Surrogate-model predictions

surrogate DFT-r2SCAN run on aluminum nitride (AlN) (P63mc), B_i diffusion, wurtzite, charge state +1 finished: migration barrier = 1.25 eV
ML-predicted DFT-HSE06 run on rutile GeO2 (P42/mnm), Hf_Ge-S_O complex finished: binding energy (positive if they attract) (Hf_Ge(0) + S_O(+2) → Hf_Ge–S_O(+2)) = 0.15 eV
estimated DFT-HSE06 run on 4H-SiC, C_Si-Sc_C complex finished: binding energy (positive if they attract) (C_Si(0) + Sc_C(+2) → C_Si–Sc_C(+2)) = 2.44 eV
ML-predicted DFT-HSE06 run on β-Ga2O3 (C2/m), Li on Ga's site next to P on Ga's site finished: binding energy (positive if they attract) (between neutral defects) = 6.37 eV
estimated DFT-HSE06 run on wurtzite GaN, Cl_N-F_i complex finished: binding energy (positive if they attract) (Fermi level at mid-gap) = 1.39 eV
surrogate DFT-HSE06 run on monoclinic HfO2 (P21/c), Ni on Hf's site next to interstitial O (remark: shallow levels aren't counted) finished: transition level above valence band (+1/0) = 1.05 eV
surrogate DFT-HSE06 run on sapphire (Al2O3), Be_Al-O_i complex finished: binding energy (positive if they attract) (Fermi level at the conduction band's bottom) = -0.44 eV
estimated DFT-HSE06 run on zincblende AlAs (F-43m), F_As-Si_Al complex (remark: shallow levels aren't counted) finished: transition level below conduction band (+2/+1) = 1.62 eV
estimated DFT-r2SCAN run on HfSiO4 (I41/amd), Se migration by the vacancy mechanism, zircon-type, on O's site, paired with a vacancy of O, charge -2 finished: migration barrier = 4.49 eV
ML-predicted DFT-r2SCAN run on C (Fd-3m), Zn_i diffusion, diamond-cubic, charge state 0 finished: migration barrier = 2.64 eV
ML-predicted DFT-HSE06 run on α-quartz SiO2, Ca_Si-Mg_Si complex finished: binding energy (positive if they attract) (Ca_Si(-1) + Mg_Si(-1) → Ca_Si–Mg_Si(-2)) = 1.51 eV
surrogate DFT-HSE06 run on zincblende CdTe, Al_Cd-K_i complex finished: binding energy (positive if they attract) (Fermi level at the valence band's top) = -0.29 eV
ML-estimated DFT-HSE06 run on Si2N2O (Cmc21), Ga_Si-Te_N complex finished: binding energy (positive if they attract) (Fermi level at the conduction band's bottom) = -0.24 eV
estimated DFT-HSE06 run on cubic GaAs, B_Ga-C_i complex (remark: shallow levels aren't counted) finished: transition level above valence band (0/-1) = 1.1 eV
surrogate DFT-HSE06 run on monoclinic ZrO2 (P21/c), Co_i-N_i complex finished: binding energy (positive if they attract) (Co_i(+1) + N_i(-1) → Co_i–N_i(0)) = 0.92 eV
estimated DFT-HSE06 run on bixbyite In2O3 (Ia-3), interstitial Li next to interstitial N (remark: shallow levels aren't counted) finished: transition level above valence band (+2/+1) = 1.61 eV